1. ZnTe(001) contacted by WB₂: ML-r2SCAN interface energy E_int 1.88 J m⁻²
2. ZnS(110) contacted by VPt₃: ML-r2SCAN interface energy E_int 1.33 J m⁻²
3. In₂AsP(110) contacted by Pt₂Ge: ML-r2SCAN interface energy E_int 0.31 J m⁻²
4. GaN(0001̄) contacted by CoAl: ML-r2SCAN interface energy E_int 1.11 J m⁻²
5. Si(100) contacted by YAu, with segregated W: ML-r2SCAN interface energy E_int 0.51 J m⁻²
6. CdS(101̄0) contacted by HfRu: ML-r2SCAN interface energy E_int 0.34 J m⁻²
7. β-Ga₂O₃(2̄01) contacted by La: ML-r2SCAN interface energy E_int -6.52 J m⁻²
8. Ge(110) contacted by LuSi: ML-r2SCAN interface energy E_int 0.16 J m⁻²
9. Si(110) contacted by ZrRuSi, with segregated O: ML-r2SCAN interface energy E_int -0.26 J m⁻²
10. AlN(101̄0) contacted by YAs: ML-r2SCAN interface energy E_int 2.21 J m⁻²
11. 4H-SiC(0001) contacted by TaSi₂: ML-r2SCAN interface energy E_int 2.58 J m⁻²
12. BeCo on ZnTe(001): ML-r2SCAN interface energy E_int 1.20 J m⁻²
13. AlSb(001) contacted by TiC: ML-r2SCAN interface energy E_int 1.18 J m⁻²
14. GaAs(100) contacted by ZrNi: ML-r2SCAN interface energy E_int -0.11 J m⁻²
15. diamond(111) contacted by Ta₂B: ML-r2SCAN interface energy E_int 3.58 J m⁻²
16. InP(110) contacted by Ta₃Sn: ML-r2SCAN interface energy E_int 0.45 J m⁻²
17. TaRh3 on Ge(001): ML-r2SCAN interface energy E_int 0.51 J m⁻²
18. O-terminated diamond(111) contacted by Os: ML-r2SCAN interface energy E_int -0.10 J m⁻²
19. CdZnTe₂(001) contacted by CoAl: ML-r2SCAN interface energy E_int 1.31 J m⁻²
20. TaMoN on BeTe(001): ML-r2SCAN interface energy E_int 0.19 J m⁻²
21. Nb3Ga2 on c-BN(001): ML-r2SCAN interface energy E_int 4.30 J m⁻²
22. AlAs(110) contacted by ErSb: ML-r2SCAN interface energy E_int 0.58 J m⁻²
23. AlGaN₂(0001) contacted by LaSn₃: ML-r2SCAN interface energy E_int 0.80 J m⁻²
24. ZnO(101̄0) contacted by Y₃Ge₅: ML-r2SCAN interface energy E_int -2.72 J m⁻²